Crystal & Symmetry & Theory & Remark & Result \\
\hline
La2NiAu7 & P4mm & ML-DFT (r2SCAN) & - & B0 104 GPa \\
Cs7Sr2Mg6H23 & R-3m & ML-DFT (r2SCAN) & - & predicted bandgap 3.16 eV \\
V(110) on Zr-ended ZrB2(0001) (aluminium diboride structure) & - & ML-r²SCAN+rVV10 & this method failed a lab check & interfacial work of separation 4.47 J/m2 \\
Tb21Y7CoRh3I48 & Pc & ML-r²SCAN+rVV10 & - & effective mass (holes) 3.7 m_0 \\
NaPS2 & P2_1/c & ML-r²SCAN, without spin-orbit coupling, over all directions & - & average electron effective mass 0.92 m_0 \\
Ge3TeSe2 & Pnma & ML-r²SCAN+rVV10 & - & average electron effective mass 0.29 m_0 \\
Sr2IAuO6 & Fm-3m & ML-hybrid DFT (HSE06) & - & predicted bandgap 0.43 eV \\
Se49Sb32Zr19 glass & - & ML-r²SCAN with HSE06's shift & a learned potential made the glass; this method failed a lab check & predicted optical band gap Eg from the Tauc plot 1.16 eV \\
Sc6IrO12 & R-3 & ML-r²SCAN, quasi-harmonic to first order & - & direction-averaged linear expansion coefficient αL(300 K) computed with the r2SCAN functional 7.2 10⁻⁶/K \\
BaSrAlTaO6 & P63/mmc & ML-hybrid DFT (HSE06) & - & ε∞ 3.88 \\
BiO(IO3) & Pca21 & ML-DFT (r2SCAN) & without LO-TO splitting & highest phonon wavenumber at q = 0 (without LO–TO splitting) 772 cm^-1 \\
ZrSn2S6 & P-31m & ML-r²SCAN+rVV10 & without LO-TO splitting & highest phonon wavenumber at q = 0 (without LO–TO splitting) 337 cm^-1 \\